Estimates, from a fitted model

compound | ML-estimated melting point [K]
Rb₃BN₂: 890
Ca₅Sb₃F: 1700
HgNa₂Sb: 830
Pb₃SF₄: 920
MoMn₂: 1800
PrYO3: 2400
rubidium lead fluoride (RbPbF₃): 890
Ir₁₃Sc₅₇: 1600
MgRbBr₃: 820
CdEu: 1100
gallium monoxide (GaO): 1600
EuI3: 840
TbK₃F₆ (Fm-3m, cubic): 1300
Pt₅Yb: 2200
EuCs₃I₆: 850
Ga₂Tl₂MnSe₅: 990
cesium tantalate (CsTaO₃): 1700
NdRb₃F₆: 1300